Estimated by a model fitted to DFT

4H-silicon carbide (P6$_{3}$mc, No. 186), S–O complex (SSi–OC) by estimated DFT-HSE06 (remark: shallow levels aren't counted) -> transition level below conduction band (+1/0) 0.76 eV
molybdenite (molybdenum(IV) sulfide) (P6$_{3}$/mmc, No. 194), O–Hf complex (OS–HfMo) by estimated DFT-HSE06 (remark: shallow levels aren't counted) -> transition level below conduction band (0/-1) 1.23 eV
diamond cubic Si (Fd-3m), Ag on Si's site next to interstitial Cr by surrogate DFT-HSE06 (remark: shallow levels aren't counted) -> transition level below conduction band (+1/0) 0.73 eV
GaN (gallium(III) nitride), Sr–Si complex (SrGa–SiGa) by ML-predicted DFT-HSE06 (remark: shallow levels aren't counted) -> transition level below conduction band (+1/0) 2.81 eV